Machine-learning estimates, not calculations

ML-estimated HSE06 run on 3C-SiC, Lu_C substitution beside B substituting for Si (remark: shallow levels aren't counted) finished: (+1/0) level measured from the valence band maximum = 1.22 eV
surrogate HSE06 run on monoclinic HfO2, one C atom in place of a host Hf atom immediately neighbouring a single S atom replacing O (remark: shallow levels aren't counted) finished: transition level above valence band (0/-2) = 4.38 eV
ML-HSE06 run on theta-Al2O3, single C atom replacing O and substitutional Hf on the Al site side by side (remark: shallow levels aren't counted) finished: transition level above valence band (+4/+3) = 1.29 eV